| Crystal | Method | Specific interfacial energy [J/m^2] |
|---|---|---|
| ScPd contact on Si(111), with segregated Te | ML-DFT-r2SCAN | 0.21 |